| Crystal | Space group | Case | Functional | Surface formation energy [J m-2] |
|---|---|---|---|---|
| Hf3Ti2Ga3 intermetallic | P63/mcm | (0001) surface | ML-r2SCAN | 2.02 |
| CrSO4·5H2O(0 0 1) surface | P-1 | - | ML-r2SCAN+rVV10 | 0.31 |
| Mg5(TaO3)2(OH)8·2H2O | C2/m | (111) surface | ML-r2SCAN+rVV10 | 0.68 |
| Ca6RhGa2 intermetallic | P-62m | (11-21) surface | ML-r2SCAN | 0.65 |
| BrI3Nb(2 0 -3) surface | C2/m | - | ML-r2SCAN+rVV10 | 0.15 |
| Ga4MnPd3Se(0 1 0) surface | Cmmm | - | ML-r2SCAN | 0.38 |
| MgGa2TiO6 (magnesium gallium titanium oxide) | P-1 | (1 1 0) surface | ML-r2SCAN | 0.86 |
| TaTiN2 (tantalum titanium nitride) | R-3m | (10-11) surface | ML-r2SCAN | 2.15 |
| As6O12V(10-11) surface | R-3 | - | ML-r2SCAN | 0.17 |
| Na3Zn4NbS8 (sodium zinc niobium sulfide) | P-4 | (0 0 1) surface | ML-r2SCAN | 0.38 |
| Ta3GaC2 | P63/mmc | (10-11) surface | ML-r2SCAN | 2.42 |
| HPO3 | P21/c | (110) surface | ML-r2SCAN+rVV10 | 0.26 |